Surrogate-model predictions

When Nb on the Hf sublattice and one Ta atom in place of a host Hf atom side by side in monoclinic HfO2 (P21/c) is calculated with ML-estimated HSE06, the binding energy (positive if they attract) (Nb_Hf(-1) + Ta_Hf(-1) → Nb_Hf–Ta_Hf(-2)) is -0.07 eV.